In place of calculations or measurements, all entries below give a machine-learned model's estimate of what the named method would yield. Some random noise has been added.

For the interfacial work of separation of an overlayer of Cu(001) on N-ended tungsten carbide-type TaN(0001) with 1.9 atoms of H per square nanometre at the buried interface (remark: this method has passed no lab check, and failed one on pairs that react), ML-estimated r2SCAN+rVV10 yields about 2.60 J/m2.
The ML-estimated r2SCAN result for the relaxed work of separation (impurity left on the energetically preferred surface) of La(111) on Al-ended Ti3AlC2(0001) (312 MAX structure) with an amount of B equivalent to 0.56 ML between them (remark: not checked against measurements) is 2.03 J/m2.
At the ML-estimated r2SCAN+rVV10 level, the relaxed adhesion energy (work per area to split the interface, minimized over which surface keeps the impurity) for the NiAl(110)/WB(112) (α-MoB structure) stack with 5.2 S atoms per square nanometre between the layers (remark: this method has passed no lab check, and failed one on pairs that react) is about 1.3 J/m².
In this work, the relaxed work of separation (impurity left on the energetically preferred surface) for an overlayer of Re(0001) on Pb-ended tetragonal perovskite-type PbTiO3(100) with F at a dose of 2.3e14 cm^-2 at the buried interface (remark: not checked against measurements) at the ML-estimated r2SCAN level is 0.68 J/m2.
Note on the Pt(001)/TeO2(101) (paratellurite structure) boundary decorated with an amount of Cl equivalent to 0.53 ML (remark: this method failed a lab check: a work of adhesion's change between two substrates): relaxed work of separation with ML-estimated r2SCAN+rVV10 is 0.4 J/m².
For the Sn(100)/Al-ended 211 MAX-type V2AlC(0001) interface with Si at a coverage of 0.25 ML (remark: not checked against measurements), the film-substrate work of separation (including relaxation, with the impurity remaining on the surface where it is more stable) at the ML-estimated r2SCAN level of theory is 1.04 J/m².
